Neural-network predictions for possibly hypothetical materials (not simulated directly):

| formula | symmetry | method | predicted band gap [eV] |
|---|---|---|---|
| monoclinic TlIn$_{3}$S$_{5}$ | P2$_{1}$/m | ML-GW (G₀W₀@r²SCAN) | 2.64 |
| triclinic NaVGaAsO$_{7}$ | P-1 | ML-G0W0 with spin-orbit coupling | 4.99 |
| orthorhombic SHBr$_{3}$ | Pnma | ML-hybrid DFT (HSE06) | 3.06 |
| PtPdAs | P4/nmm | ML-hybrid DFT (HSE06) | 0.00 |
| tetragonal Zn$_{3}$Fe$_{6}$SnRh$_{2}$ | I-4m2 | ML-hybrid DFT (HSE06) | 0.00 |
| orthorhombic AlSi$_{3}$C$_{3}$As | Pmm2 | ML-hybrid DFT (HSE06) | 1.41 |
| cubic Cd$_{27}$NS$_{26}$ | F-43m | ML-HSEsol | 0.80 |
| monoclinic Rb$_{3}$NpSn$_{2}$Te$_{6}$ | C2/m | ML-hybrid DFT (HSE06) | 0.00 |
| RbTcO4 | I41/a | ML-hybrid DFT (HSE06) | 4.90 |
| orthorhombic LiTa$_{3}$O$_{8}$ | Cmcm | ML-hybrid DFT (HSE06) | 4.79 |
| tetragonal Lu$_{2}$AgO$_{3}$(OH) | P-4m2 | ML-hybrid DFT (HSE06) | 2.79 |
| tetragonal Sc$_{4}$SnTe$_{2}$ | I-42d | ML-hybrid DFT (HSE06) | 0.00 |
| monoclinic MgAg$_{8}$Cd$_{3}$Si$_{4}$Te$_{8}$Se$_{8}$ | C2 | ML-G0W0 with spin-orbit coupling | 1.43 |
| monoclinic RbNa$_{3}$Sr$_{2}$Si$_{2}$S$_{8}$ | P2 | ML-hybrid DFT (HSE06) | 4.11 |
| triclinic ZnHgSeS$_{4}$ | P-1 | ML-hybrid DFT (HSE06) | 2.47 |
| tetragonal Ir$_{2}$Pt$_{2}$AsGe | P4mm | ML-hybrid DFT (HSE06) | 0.00 |
| orthorhombic CuGaSnS$_{4}$ | Imma | ML-hybrid DFT (HSE06) | 1.34 |
| rhombohedral Bi$_{2}$Se$_{2}$S | R-3m | ML-HSEsol | 0.66 |
| trigonal WB$_{2}$Te$_{4}$ | P-3m1 | ML-hybrid DFT (HSE06) | 1.29 |
| monoclinic Tl$_{2}$Fe$_{3}$Sn$_{10}$ | C2/m | ML-hybrid DFT (HSE06) | 0.00 |
| cubic ZrRhTe | F-43m | ML-hybrid DFT (HSE06) | 0.00 |
| orthorhombic Ca$_{8}$Al$_{3}$Zn$_{4}$Ag$_{20}$Pd$_{18}$ | Cmmm | ML-hybrid DFT (HSE06) | 0.00 |
| CsNb3SeBr7 | P21 | ML-hybrid DFT (HSE06) | 0.92 |
| trigonal Na$_{3}$LiNp$_{2}$GeTe$_{9}$ | P3m1 | ML-hybrid DFT (HSE06) | 0.00 |
| rhombohedral Mg$_{9}$Si$_{2}$S$_{8}$ | R3m | ML-hybrid DFT (HSE06) | 1.52 |
| tetragonal TiCd$_{8}$Sn$_{4}$Ge$_{3}$P$_{16}$ | I-4 | ML-GW (G₀W₀@HSE06) | 1.72 |
| Zr3CdNiTe5S4 | Imma | ML-hybrid DFT (HSE06) | 0.00 |
| orthorhombic ZnCu$_{4}$SnGePt | Cmmm | ML-hybrid DFT (HSE06) | 0.00 |
| monoclinic Al$_{3}$RhO$_{6}$ | C2/m | ML-hybrid DFT (HSE06) | 4.03 |
| orthorhombic KMnGaF$_{6}$ | Pnma | ML-hybrid DFT (HSE06) | 4.90 |
| orthorhombic AgCuCd$_{2}$Se$_{4}$ | Fmm2 | ML-hybrid DFT (HSE06) | 0.00 |
| cubic MnBe$_{3}$GeTe$_{8}$ | I23 | ML-GW (G₀W₀@HSE06) | 0.76 |